Machine-learning estimates, not calculations

Compound  Theory  Remark  Result
Imm2 Cu₂SnTe₃(010)/Fdd2 Y₃Ge₅(010) interface  ML-predicted r2SCAN+rVV10  -  work of separation (WoS) 1.05 J/m²
R-3m PtCoO₂(01-12)/Pm-3m Ti₃InN(100) interface  ML-predicted r2SCAN+rVV10  -  work of separation (WoS) 3.77 J/m²
Im-3m Na(110)/Immm Li₂PdO₂(001) interface  ML-predicted r2SCAN+rVV10  this method failed a lab check: work of separation  work of separation (WoS) 0.78 J/m²
Fm-3m TiN(100)/I4/mmm Sr₄P₂O(110) interface  ML-predicted r2SCAN+rVV10  this method failed a lab check: work of separation  work of separation (WoS) 0.5 J/m²
Fm-3m Mg₂Ge(111)/R-3m RbLuS₂(10-14) interface  ML-predicted r2SCAN+rVV10  -  work of separation (WoS) 0.67 J/m²
Im-3m Nb(110)/Fd-3m LiGa(111) interface  ML-predicted r2SCAN+rVV10  -  work of separation (WoS) 2.14 J/m²
Pm-3m ErMg(100)/P-3m1 Ti₂O(01-11) interface  ML-predicted r2SCAN+rVV10  -  work of separation (WoS) 2.36 J/m²
Ibam Ba2ZnBi2(010) on I41/a SrWO4(101)  ML-predicted r2SCAN+rVV10  -  work of separation (WoS) 0.62 J/m²
P63/m Nb3Te4(10-10) on Pm-3m K3OI(100)  ML-predicted r2SCAN+rVV10  this method failed a lab check: work of separation  work of separation (WoS) 1.25 J/m²
P6₃/mmc V₂GaC(0001)/P-31m PbSb₂O₆(11-20) interface  ML-predicted r2SCAN+rVV10  this method failed a lab check: work of separation  work of separation (WoS) 4.4 J/m²
CuZn(110) deposited on cuprite-structured Cu₂O(111)  ML-predicted r2SCAN+rVV10  this method failed a lab check: a work of adhesion's change between two substrates  interfacial cleavage energy 1.93 J/m²
Fm-3m Pd(100) on R-3c GaF3(10-14)  ML-predicted r2SCAN+rVV10  this method failed a lab check: work of separation  work of separation (WoS) 0.7 J/m²
P-43m Cu₃VSe₄(100)/Fm-3m AgBr(100) interface  ML-predicted r2SCAN+rVV10  -  work of separation (WoS) 0.79 J/m²
R-3m NaRhO₂(10-14)/P-4m2 InGaSb₂(112) [zincblende (110)] interface  ML-predicted r2SCAN+rVV10  -  work of separation (WoS) 1.21 J/m²
Be(0001) deposited on C49-structured HfSi₂(101)  ML-predicted r2SCAN+rVV10  this method has passed no lab check, and failed one on pairs that react  interfacial cleavage energy 2.19 J/m²
Pm-3m LaSn₃(110)/Pm-3m ScPd₃(111) interface  ML-predicted r2SCAN+rVV10  -  work of separation (WoS) 2.39 J/m²